README: all listed values are machine-learned estimates of what the stated method would give and should not be cited as calculations or measurements. Some random noise has been added.

The entry for the Ta interstitial placed at the amorphous La0.6Al0.4O1.5-on-Ge(001) interface (remark: an idealized interface; a learned potential made the glass) records the ML-predicted r2SCAN solute segregation energy (energy with the dopant at its preferred interface site less that with it in the semiconductor) as about -6.79 eV.
For an interface between YSb and Ge(001) containing Hf at an interstitial site (remark: an idealized interface), the segregation energy (dopant energy at the best interface site minus that inside the semiconductor) at the ML-predicted r2SCAN level of theory is -2.0 eV.
The best-site segregation energy for the Pd interstitial sitting between the Ru film and the SiGe(110) surface (remark: an idealized interface), according to ML-predicted r2SCAN, is -1.83 eV.
ML-predicted r2SCAN puts the dopant segregation energy (best interface site relative to the semiconductor interior, negative if the interface is preferred) for the Sc_i defect at the buried interface of amorphous SiO2-covered Ge(001) (remark: an idealized interface; a learned potential made the glass) at -3.97 eV.
Turning to a single C atom replacing Si at the interface of Si(111) with an overlayer of Os (hcp) (remark: an idealized interface), the ML-predicted r2SCAN interface segregation energy (lowest-energy interface site minus semiconductor bulk site) amounts to -1.1 eV.
In this work, the interface segregation energy (referenced to the dopant inside the semiconductor, negative if the best interface site attracts it) for an interface between TaRu and SiGe(001) containing an interstitial Pt atom (remark: an idealized interface) at the ML-predicted r2SCAN level is -2.6 eV.
With ML-predicted r2SCAN, the interfacial segregation energy (energy at the preferred interface site, taking the semiconductor interior as zero) for interstitial B at the Cu/Si(001) interface (remark: an idealized interface) is -2.90 eV.
The interface segregation energy (lowest-energy interface site minus semiconductor bulk site) that ML-predicted r2SCAN assigns to Sb occupying one Si site in the interfacial region of Pt (fcc)/SiGe(110) (remark: an idealized interface) is about -1.51 eV.
If you need the segregation energy (negative when the best interface site is more stable than a site inside the semiconductor) for the Nb3In/Si(111) heterointerface hosting the Pd_i defect (remark: an idealized interface), ML-predicted r2SCAN gives -1.96 eV.
Density functional theory with ML-predicted r2SCAN puts the segregation energy per dopant atom for one N atom in place of a host Si atom sitting between the Mo3Ga film and the Si(001) surface (remark: an idealized interface) at about -2.1 eV.
The segregation energy (energy change on moving the dopant from inside the semiconductor to its most stable interface site) obtained with ML-predicted r2SCAN for Bi occupying one Si site at the Si(001) face beneath a layer of Ti2AlN (MAX phase) (remark: an idealized interface) is about -1.2 eV.
System: the TaGe2/Ge(110) heterointerface hosting Si on the Ge sublattice (remark: an idealized interface); functional: ML-predicted r2SCAN; interface segregation energy (referenced to the dopant inside the semiconductor, negative if the best interface site attracts it): -0.1 eV.
We report the ML-predicted r2SCAN interfacial segregation energy (energy at the preferred interface site, taking the semiconductor interior as zero) for interstitial Al at the junction of NiSi2 and Si(110) (remark: an idealized interface) as -1.1 eV.
Note that the ML-predicted r2SCAN bulk-to-interface segregation energy for Sn (white tin) on Ge(001) with one Al atom in place of a host Ge atom at the interface (remark: an idealized interface) is -0.39 eV.
At the ML-predicted r2SCAN level, the segregation energy (final minus initial energy as the dopant leaves the semiconductor interior for the best interface site) for Cr at an interstitial site located at the Si(001)/VGe2 boundary (remark: an idealized interface) is about -1.98 eV.
